{"formula": "rock-salt KF(100) on top of monoclinic Zn3Mo2O9(001)", "xc": "ML-r²SCAN+rVV10", "remark": "this method failed a lab check", "work of separation [J/m²]": 0.59}
{"formula": "cubic TmAu(110) on top of rhombohedral Bi(01-12)", "xc": "ML-r²SCAN+rVV10", "remark": "this method failed a lab check", "work of separation [J/m²]": 1.41}
{"formula": "InSe(0001) (P63/mmc) on top of β-ZrMo2O8(20-1)", "xc": "ML-r²SCAN+rVV10", "remark": "this method failed a lab check", "work of separation [J/m²]": 0.23}
{"formula": "fluorite CaF2(110) on top of cubic SnTe(100)", "xc": "ML-r²SCAN+rVV10", "remark": "this method failed a lab check", "work of separation [J/m²]": 0.33}
{"formula": "hexagonal Nb4AlC3(0001) on top of tetragonal AlInAs2(112) [zincblende (110)]", "xc": "ML-r²SCAN+rVV10", "remark": "this method failed a lab check", "work of separation [J/m²]": 2.69}
{"formula": "cubic LiBr(110) on top of CrB-type TaB(111)", "xc": "ML-r²SCAN+rVV10", "remark": "this method failed a lab check", "work of separation [J/m²]": 0.86}
{"formula": "I4/mmm Mn2Au(001) on Fm-3m Ag(100)", "xc": "ML-r²SCAN+rVV10", "remark": "this method failed a lab check", "work of separation [J/m²]": 2.48}
{"formula": "Fm-3m ScSe(100) on Pm-3m SrTiO3(100)", "xc": "ML-r²SCAN+rVV10", "remark": "this method failed a lab check", "work of separation [J/m²]": 1.56}
{"formula": "trigonal Sb2Te(0001) on top of cubic NiAl(110)", "xc": "ML-r²SCAN+rVV10", "remark": "this method failed a lab check", "work of separation [J/m²]": 1.05}
{"formula": "X1-La2SiO5(100) on top of orthorhombic CaCl2(010)", "xc": "ML-r²SCAN+rVV10", "remark": "this method failed a lab check", "work of separation [J/m²]": 0.76}
{"formula": "β-SiB3(110) on top of BAlN2(010) (Pmc21) [wurtzite (10-10)]", "xc": "ML-r²SCAN+rVV10", "remark": "this method failed a lab check", "work of separation [J/m²]": 2.29}
{"formula": "tetragonal CuBSe2(103) on top of cubic Ge(100)", "xc": "ML-r²SCAN+rVV10", "remark": "this method failed a lab check", "work of separation [J/m²]": 1.09}
{"formula": "tetragonal AgInS2(101) on top of trigonal BeF2(10-11)", "xc": "ML-r²SCAN+rVV10", "remark": "this method failed a lab check", "work of separation [J/m²]": 0.60}
{"formula": "trigonal CaIr2P2(0001) on top of monoclinic HfO2(10-1)", "xc": "ML-r²SCAN+rVV10", "remark": "this method failed a lab check", "work of separation [J/m²]": 1.61}
{"formula": "hexagonal CaAgP(10-10) on top of tetragonal MgSiAs2(100), coincidence cell 2", "xc": "ML-r²SCAN+rVV10", "remark": "this method failed a lab check", "work of separation [J/m²]": 1.56}
{"formula": "antifluorite K2Te(110) on top of monoclinic LuTaO4(11-1)", "xc": "ML-r²SCAN+rVV10", "remark": "this method failed a lab check", "work of separation [J/m²]": 0.59}
{"formula": "Fm-3m CsH(110) on P6322 CaTa4O11(11-20)", "xc": "ML-r²SCAN+rVV10", "remark": "this method failed a lab check", "work of separation [J/m²]": 1.30}
{"formula": "P63mc AlN(10-10) on Fd-3m ZnGa2O4(110)", "xc": "ML-r²SCAN+rVV10", "remark": "this method failed a lab check", "work of separation [J/m²]": 2.73}
{"formula": "hexagonal Nb3S4(10-10) on top of orthorhombic CaH2(100)", "xc": "ML-r²SCAN+rVV10", "remark": "this method failed a lab check", "work of separation [J/m²]": 1.16}
{"formula": "α-CdP2(100) on top of fcc Cu(100), coincidence cell 3", "xc": "ML-r²SCAN+rVV10", "remark": "this method failed a lab check", "work of separation [J/m²]": 1.63}
{"formula": "cubic LaPd3(100) on top of tetragonal HfO2(100)", "xc": "ML-r²SCAN+rVV10", "remark": "this method failed a lab check", "work of separation [J/m²]": 1.83}
{"formula": "tetragonal CdSiAs2(101) on top of tetragonal InGaSb2(001) [zincblende (100)]", "xc": "ML-r²SCAN+rVV10", "remark": "this method failed a lab check", "work of separation [J/m²]": 0.71}
{"formula": "tetragonal K2HgO2(001) on top of trigonal Sb2Te(0001)", "xc": "ML-r²SCAN+rVV10", "remark": "this method failed a lab check", "work of separation [J/m²]": 0.25}
{"formula": "Fm-3m ZrB12(110) on P63/mmc MoSe2(0001), fit 2", "xc": "ML-r²SCAN+rVV10", "remark": "this method failed a lab check", "work of separation [J/m²]": 0.69}